Estimated by a model fitted to DFT

Compound & Symmetry & Case & Theory & Remark & Result \\
\hline
3C-SiC & F-43m & complex of cadmium on the silicon site and nitrogen in place of one silicon atom & ML-HSE06 & shallow levels aren't counted & transition level above valence band (0/-1) 0.9 eV \\
m-HfO2 & - & Li_Hf-Lu_Hf complex & ML-estimated HSE06 & shallow levels aren't counted & ε(+1/0) referenced to the valence band edge 0.51 eV \\
α-Al2O3 & R-3c & Be substituting for Al and N at a site normally held by O on neighbouring sites & estimated HSE06 & - & fixed-charge binding energy (q = +3) 2.78 eV \\